Estimated by a model fitted to DFT

At the ML-HSE06 level, vanadium at the C position adjacent to Ge at the Si position in 4H-SiC [P6$_3$mc, No. 186] shows a complex binding energy (Fermi energy at the conduction band edge, positive means attraction) of 0.17 eV.
According to surrogate HSE06, O at an interstitial site adjacent to Mn at an interstitial site in Si (remark: shallow levels aren't counted) has a (+1/+2) CTL above the VBM of 0.2 eV.
At the surrogate HSE06 level, an O vacancy defect adjacent to Sn at the Si position in low quartz (SiO$_2$) (remark: shallow levels aren't counted) shows a (0/+2) CTL above the VBM of 2.13 eV.
According to surrogate r2SCAN, $\mathrm{Vac_{Ga}}$-mediated $\mathrm{Cu_{Ga}}$ diffusion in β-Ga$_2$O$_3$ (-5 charge state) has a migration barrier of 1.79 eV.